The following values are all machine-learning estimates of the named functional's results, rather than calculations or measurements. Some random noise has been added.

For a single Sb atom replacing Si at the Si(111) face beneath a layer of Zr2Si (remark: an idealized interface), the dopant segregation energy (positive if the dopant prefers the semiconductor interior to every interface site) at the ML-r2SCAN level of theory is about -0.6 eV.
Going by ML-r2SCAN, the relaxed interfacial work of separation for Ni(111) on wurtzite-type AlN(10-10) with 4.9 F atoms per square nanometre trapped beneath the film (remark: not checked against measurements) should be about 1.53 J/m².
System: AgMg(110)/Si-ended 312 MAX-type Ti3SiC2(0001) with an amount of N equivalent to 0.58 ML between film and substrate (remark: this method has passed no lab check, and failed one on pairs that react); functional: ML-r2SCAN+rVV10; work of separation: 1.52 J/m².
For SiGe, ordered as zinc blende (the real alloy is random) with one Ru atom in place of a host Ge atom sitting right next to interstitial Ni, we find the ML-HSE06 pair binding energy (energy of the isolated neutral defects minus that of the neutral pair) to be about 1.14 eV.
Modelling a single Mg atom replacing Si located at the Si(110)/VSi2 boundary (remark: an idealized interface) with ML-r2SCAN, one finds that the segregation energy (energy change on moving the dopant from inside the semiconductor to its most stable interface site) is -3.0 eV.
